Rough figures, taken from calculations and perturbed at random

1. ferroelectric orthorhombic HfO2, vacancy on the O sublattice neighboring La at the Hf position (V(O)–La(Hf)): approximate DFT-HSE06 binding energy (> 0 is attractive) for (La(Hf)–V(O))⁺² formed from La(Hf)⁰ + V(O)⁺² 1.42 eV